# Values estimated by a neural network

ML-DFT (r2SCAN) gives Zr7ScTa6 in I4/mmm an ω_p of 4.28 eV.
ML-DFT (r2SCAN) predicts that Rh4Hg2Zn3H in I4/mmm has an ω_p of 4.69 eV.